Within ML-r2SCAN, Rh5SnZn4 in P-3m1 is found to have an absorptance averaged over the solar spectrum in the opaque limit of 42.3 %. Within ML-r2SCAN, Al8In5Mg2Te7 in P-62m is found to have an absorptance averaged over the solar spectrum in the opaque limit of 48.3 %. Within ML-r2SCAN, Mg6Ag3Zn in P21/m is found to have an absorptance averaged over the solar spectrum in the opaque limit of 18.1 %. Within ML-r2SCAN, AuCuZn6 in P4/mmm is found to have an absorptance averaged over the solar spectrum in the opaque limit of 19.1 %. AuSSb in P213 was studied in ML-r2SCAN, where its absorptance averaged over the solar spectrum in the opaque limit equals 47.2 %. Mg3YZn2 in P6/mmm was studied in ML-r2SCAN, where its absorptance averaged over the solar spectrum in the opaque limit equals 34.1 %. Within ML-r2SCAN, VNi2B4 in Immm is found to have an absorptance averaged over the solar spectrum in the opaque limit of 45.9 %. Ag4Cu5Au2 in C2/m was studied in ML-r2SCAN, where its absorptance averaged over the solar spectrum in the opaque limit equals 18.4 %. Within ML-r2SCAN, GaNiZn in Cm is found to have an absorptance averaged over the solar spectrum in the opaque limit of 39.0 %. Within ML-r2SCAN, CaFe2Pt3Si5Y in Amm2 is found to have an absorptance averaged over the solar spectrum in the opaque limit of 47.4 %. AsFeMoPd6Ti4 in P4mm was studied in ML-r2SCAN, where its absorptance averaged over the solar spectrum in the opaque limit equals 41.9 %. Mg3NiAu2 in P4/mmm was studied in ML-r2SCAN, where its absorptance averaged over the solar spectrum in the opaque limit equals 21.3 %. AlIrMnNi in I-4m2 was studied in ML-r2SCAN, where its absorptance averaged over the solar spectrum in the opaque limit equals 40.7 %. Sr3La6ScGe10Rh13 in P4/mmm was studied in ML-r2SCAN, where its absorptance averaged over the solar spectrum in the opaque limit equals 48.4 %. Within ML-r2SCAN, Cu3Sc4Si in Pmm2 is found to have an absorptance averaged over the solar spectrum in the opaque limit of 41.9 %. BaSrPd4In2 in P-6m2 was studied in ML-r2SCAN, where its absorptance averaged over the solar spectrum in the opaque limit equals 37.7 %. Within ML-r2SCAN, C3Cl5U6 in C2/m is found to have an absorptance averaged over the solar spectrum in the opaque limit of 64.7 %. Within ML-r2SCAN, Sc2CrN in P4mm is found to have an absorptance averaged over the solar spectrum in the opaque limit of 53.4 %. Au4BiHf2Zn in Cmc21 was studied in ML-r2SCAN, where its absorptance averaged over the solar spectrum in the opaque limit equals 41.7 %. Within ML-r2SCAN+rVV10, Ag3In3TlZn2 in Cmmm is found to have an absorptance averaged over the solar spectrum in the opaque limit of 17.3 %. Within ML-r2SCAN, Au3LaSn in Cmcm is found to have an absorptance averaged over the solar spectrum in the opaque limit of 36.4 %. BaGa2Ru2 in I4/mmm was studied in ML-r2SCAN, where its absorptance averaged over the solar spectrum in the opaque limit equals 47.8 %. Within ML-r2SCAN, Y2IrSn3 in Amm2 is found to have an absorptance averaged over the solar spectrum in the opaque limit of 44.7 %. Within ML-r2SCAN, Cu3Pt17Rh14 in P63/mcm is found to have an absorptance averaged over the solar spectrum in the opaque limit of 20.7 %. V7W in I4/mmm was studied in ML-r2SCAN, where its absorptance averaged over the solar spectrum in the opaque limit equals 37.2 %. OTiY2Zr in P4/mmm was studied in ML-r2SCAN, where its absorptance averaged over the solar spectrum in the opaque limit equals 43.9 %. CuIn3Mg4Ni6Zr2 in Pm was studied in ML-r2SCAN, where its absorptance averaged over the solar spectrum in the opaque limit equals 41.7 %. AlCuLaNi in R3m was studied in ML-r2SCAN, where its absorptance averaged over the solar spectrum in the opaque limit equals 38.6 %. Within ML-r2SCAN, BaRhTi3 in Cmcm is found to have an absorptance averaged over the solar spectrum in the opaque limit of 43.3 %. Ag3Pd3Sc2 in P63/mmc was studied in ML-r2SCAN, where its absorptance averaged over the solar spectrum in the opaque limit equals 42.2 %. Al3Ge2Sb2 in R3 was studied in ML-r2SCAN, where its absorptance averaged over the solar spectrum in the opaque limit equals 61.9 %. Within ML-r2SCAN, Mg6PtZn in I4/mmm is found to have an absorptance averaged over the solar spectrum in the opaque limit of 19.3 %.